Estimates, from a fitted model

Hint: Br0.7Cl0.3 has an ML-estimated band-gap energy of 1.15 eV.
Hint: Ge3Ni2 has an ML-estimated atomic volume of 14.35 Å³.
Hint: RbInC2N2 has an ML-estimated refractive index of 1.7.
Hint: CuIn0.78Al0.22Te2 has an ML-estimated lattice thermal conductivity of 3.33 W/mK.
Hint: Re3P has an ML-estimated modulus of compression of 300 gigapascals.
Hint: H4C6BrPLa has an ML-estimated atomic volume of 14.70 Å³.
Hint: BaAlSF has an ML-estimated band-gap energy of 1.32 eV.
Hint: Sr2Y0.4Gd0.6SbO6 has an ML-estimated band-gap energy of 3.60 eV.
Hint: Se4Bi3O10Cl5 has an ML-estimated band-gap energy of 3.03 eV.
Hint: KZn4(BiO3)3 has an ML-estimated band-gap energy of 3.31 eV.
Hint: AgBi3(ClO2)2 has an ML-estimated band-gap energy of 2.48 eV.
Hint: AlGaSnO4 [Pnma] has an ML-estimated band-gap energy of 4.91 eV.